Estimates, from a fitted model

# ML-estimated enthalpy of formation [eV/at.]; ML-estimated Debye temperature [K]
Ba1 Ru2: 0.17 157
Ag2 Na5 O8 Sc3: -2.40 433
K2 Se4 Te1: -0.67 169
Cs1 F3 Li2: -3.10 297
gold(III) phosphate: -1.46 233
Gd1 O2: -3.28 402
Nb2 Rb3: 0.30 95.5
osmium(IV) chloride [C2/c, #15]: -0.57 148
Ni2O [Pn-3m]: -0.60 373
Sm2 Te5: -1.18 187
Cs12 Li6 O25 P2 Te4: -2.03 232
Ga5 Ti2 [P4/mbm, #127]: -0.42 413
Ca2N0.96O0.04 [R-3m, #166]: -0.96 315
ScCo5: -0.20 414
La0.99Dy0.01B5.86: -0.55 734
La3 Zr4: -0.07 192